Surrogate-model predictions for known or invented materials (not calculations).

* ordered Zr0.5Ti0.5O (space group #166): ML-HSE predicted E_gap 0.00 eV
* Ho2TeSe2 (space group #71): ML-HSE (remark: 4f levels left out) predicted E_gap 2.08 eV
* K2Si4O9 wadeite: ML-HSE predicted E_gap 6.75 eV
* BiNaTe2 (space group #166): ML-HSE06 with spin-orbit coupling predicted E_gap 1.04 eV
* Ga2Al2C4N2H16S7 (space group C2/c): ML-HSE predicted E_gap 4.42 eV
* Sb3LuS6 (space group #22): ML-HSE predicted E_gap 1.67 eV
* GaAg2LaS4 (space group #23): ML-G0W0 with spin-orbit coupling predicted E_gap 1.34 eV
* ZrSc6SnBi8S22 (space group Pmn21): ML-HSE predicted E_gap 1.22 eV